Machine-learning estimates, not calculations

| crystal | space group | system | functional | remark | result |
|---|---|---|---|---|---|
| diamond cubic Si | Fd-3m | As on Si's site next to interstitial vanadium (V, which isn't a vacancy) | ML-predicted DFT-HSE06 | shallow levels aren't counted | (+/0) thermodynamic transition level above the valence band edge 0.82 eV |
| zinc monoxide | - | pair made of Ti at the Zn position and Y at the Zn position | estimated DFT-HSE06 | shallow levels aren't counted | (3+/2+) thermodynamic transition level above the valence band edge 1.87 eV |